Estimates from a network trained on simulations for materials that may not exist:

Calculations on the Sc-W-Mn compound ScWMn2 [Fm-3m, no. 225] with ML-DFT-r2SCAN yield a volume of 14.4 Å³ per atom.
With ML-r2SCAN+rVV10, we obtain for H13Mn13NO2S [P-1, no. 2] a volume of 9.95 Å³ per atom.
With ML-DFT-r2SCAN, we obtain for Ge3N4Nb7Sc [Cmmm, no. 65] a volume of 14.2 Å³ per atom.
Calculations on CsTlBr4 [Pnna] with ML-HSE06+D3 yield a volume of 38.0 Å³ per atom.